Approximate values from a learned model for materials that may not exist (not first-principles results).

## NbRhGe (No. 216)
ML-DFT (r2SCAN) results
dE_g/dP: -1 meV/GPa